Properties predicted by machine learning for possibly hypothetical materials (not first-principles results)

Task: estimate the ML-r2SCAN meta-GGA result for a-Al$_{0.61}$Si$_{0.18}$Y$_{0.16}$La$_{0.05}$O$_{1.004}$N$_{0.391}$ (remark: a learned potential made the glass).
Answer: energy of formation -2.66 eV/atom

Task: estimate the ML-r2SCAN+D3 result for a-Sb$_{33}$Sc$_{12}$Se$_{38}$Te$_{17}$ (remark: a learned potential made the glass).
Answer: energy of formation -0.37 eV/atom

Task: estimate the ML-r2SCAN meta-GGA result for amorphous 53.2SrO-20.8Al$_2$O$_3$-9.1Sc$_2$O$_3$-16.9SiO$_2$ (mol%) (remark: a learned potential made the glass).
Answer: energy of formation -3.25 eV/atom

Task: estimate the ML-r2SCAN meta-GGA result for amorphous 66.7Al$_2$O$_3$-33.3SiO$_2$ (mol%) (remark: a learned potential made the glass).
Answer: energy of formation -3.07 eV/atom